Formula & Functional & Remark & Conduction band lineup (second layer measured from the first layer) [eV] \\
\hline
In$_{0.8125}$Al$_{0.1875}$As$_{0.875}$Sb$_{0.125}$/In$_x$Ga$_{1-x}$Sb (x = 0.3125) interface grown on GaSb(001) & ML-HSE06 with spin–orbit coupling & this method failed a lab check & 0.6 \\
In$_{0.375}$Al$_{0.625}$P$_{0.9375}$Sb$_{0.0625}$/germanium interface grown on Ge(110) & ML-HSE06 with spin–orbit coupling & this method failed a lab check & 0.0 \\
In$_x$Ga$_{1-x}$As (x = 0.5625)/In$_{0.6875}$Al$_{0.3125}$As$_{0.25}$P$_{0.75}$ interface grown on In$_{0.5}$Al$_{0.5}$As(001) & ML-HSE06 with spin–orbit coupling & this method failed a lab check & 0.6 \\
GaAs$_{1-x}$Sb$_x$ (x = 0.5625)/Al$_{0.25}$Ga$_{0.75}$As$_{0.75}$Sb$_{0.25}$ interface grown on AlP$_{0.6875}$Sb$_{0.3125}$(001) & ML-HSE06 with spin–orbit coupling & this method failed a lab check & 0.0 \\
Al$_x$Ga$_{1-x}$P (x = 0.25)/In$_{0.6875}$Al$_{0.125}$Ga$_{0.1875}$As$_{0.1875}$P$_{0.8125}$ interface grown on Zn$_{0.25}$Cd$_{0.75}$Se(001) & ML-HSE06 with spin–orbit coupling & this method failed a lab check & 0.0 \\
In0.5Ga0.5As0.4375P0.5625/InAs0.3125P0.6875 on InP(001) & ML-HSE06 with spin–orbit coupling & this method failed a lab check & -0.1 \\
In$_{0.1875}$Al$_{0.8125}$As$_{0.1875}$P$_{0.8125}$/Si$_{1-x}$Ge$_x$ (x = 0.65625) interface grown on GaAs(110) & ML-HSE06 with spin–orbit coupling & this method failed a lab check & 0.0 \\
Si$_{1-x}$Ge$_x$ (x = 0.03125)/silicon interface grown on In$_{0.375}$Ga$_{0.625}$As(110) & ML-HSE06 with spin–orbit coupling & this method failed a lab check & 0.0 \\
gallium antimonide/gallium arsenide interface grown on InAs(001) & ML-HSE06 with spin–orbit coupling & this method failed a lab check & -0.7 \\
In$_{0.25}$Ga$_{0.75}$As$_{0.0625}$Sb$_{0.9375}$/Al$_x$Ga$_{1-x}$Sb (x = 0.0625) interface grown on AlSb(001) & ML-HSE06 with spin–orbit coupling & this method failed a lab check & 0.2 \\
gallium arsenide/Zn$_{0.8125}$Mg$_{0.1875}$S$_{0.25}$Se$_{0.75}$ interface grown on InP(110) & ML-HSE06 with spin–orbit coupling & this method failed a lab check & 0.4 \\
In0.6875Al0.3125As0.5P0.5/AlSb on InP(001) & ML-HSE06 with spin–orbit coupling & this method failed a lab check & 0.4 \\